CuMg₂Mn₃O₈ [No. 42] | ML-r2SCAN+U and HSE06 | max. longitudinal piezo coefficient e: 0.2 C/m²
B₅Be₆FrNa₂O₁₅ [No. 5] | ML-DFT-r2SCAN | max. longitudinal piezo coefficient e: 0.1 C/m²